Approximate values: calculated results with some random noise added.

For a defect pair of substitutional boron on the magnesium site and substitutional sodium on the magnesium site in MgO, the approximate HSE06 binding energy of the complex (neutral pair from neutral constituents, positive means attraction) is about 6.61 eV.
The binding energy of the complex (neutral pair from neutral constituents, positive means attraction) obtained with approximate HSE06 for a defect pair of substitutional germanium on the silicon site and silicon on the carbon site in 4H-SiC (#186) (remark: Ge_Si–Si_C(0) can rearrange into a lower defect) is about 0.0 eV.
Question: For Al on Si's site next to P on Si's site in HfSiO4 (I41/amd), what is the binding energy of the complex (neutral pair from neutral constituents, positive means attraction) in approximate HSE06? Answer: 6.6 eV.
In the case of Ge on La's site next to interstitial O in hexagonal La2O3 (P-3m1), the binding energy of the complex (neutral pair from neutral constituents, positive means attraction) from approximate HSE06 is 1.82 eV.
Evaluating the binding energy of the complex (neutral pair from neutral constituents, positive means attraction) for a defect pair of the cadmium vacancy and an interstitial hydrogen atom in CdTe with approximate HSE06 gives 1.96 eV.
The binding energy of the complex (neutral pair from neutral constituents, positive means attraction) for a defect pair of substitutional antimony and substitutional tin in Si, according to approximate HSE06, is about 0.1 eV.
Within approximate HSE06, the binding energy of the complex (neutral pair from neutral constituents, positive means attraction) for a defect pair of substitutional carbon and substitutional indium in Ge comes to about 0.2 eV.
With exchange and correlation described by approximate HSE06, the binding energy of the complex (neutral pair from neutral constituents, positive means attraction) for a defect pair of silicon on the nitrogen site and substitutional titanium on the silicon site in β-Si₃N₄ is about 1.2 eV.
With the approximate HSE06 functional, the binding energy of the complex (neutral pair from neutral constituents, positive means attraction) for a defect pair of the selenium vacancy and the selenium vacancy in 2H-WSe₂ works out to about 0.7 eV.
The approximate HSE06 prediction for the binding energy of the complex (neutral pair from neutral constituents, positive means attraction) of La on Sr's site next to Mg on Ti's site in tetragonal SrTiO3 (I4/mcm) (remark: sensitive to the host's soft mode; the perfect host can distort, which the reference lacks; the host may rearrange around Mg_Ti(0)) is about 2.1 eV.
The approximate HSE06 prediction for the binding energy of the complex (neutral pair from neutral constituents, positive means attraction) of a defect pair of substitutional carbon on the arsenic site and the arsenic vacancy in GaAs (remark: v_As can rearrange into a lower defect) is about 1.96 eV.
Going by approximate HSE06, the binding energy of the complex (neutral pair from neutral constituents, positive means attraction) for Re on Mo's site next to a vacancy of S in 2H-MoS2 (P63/mmc) (remark: the donor level of Re_Mo is probably too deep) should be about 0.54 eV.
With exchange and correlation described by approximate HSE06, the binding energy of the complex (neutral pair from neutral constituents, positive means attraction) for a defect pair of substitutional sulfur on the phosphorus site and the phosphorus vacancy in InP (remark: the host may rearrange around S_P–v_P(0)) is 0.65 eV.
System: a defect pair of substitutional arsenic and an interstitial hydrogen atom in Ge; functional: approximate HSE06; binding energy of the complex (neutral pair from neutral constituents, positive means attraction): 1.19 eV.
Approximate HSE06 binding energy of the complex (neutral pair from neutral constituents, positive means attraction) for a defect pair of substitutional aluminum on the silicon site and an interstitial sodium atom in quartz (SiO₂) (#154): 7.37 eV.
In approximate HSE06, the binding energy of the complex (neutral pair from neutral constituents, positive means attraction) associated with a defect pair of substitutional indium and an interstitial nickel atom in Si is 0.7 eV.
The approximate HSE06 number for the binding energy of the complex (neutral pair from neutral constituents, positive means attraction) of a defect pair of substitutional magnesium on the silicon site and substitutional magnesium on the silicon site in 4H-SiC (remark: Mg_Si–Mg_Si can rearrange into a lower defect) is 0.71 eV.
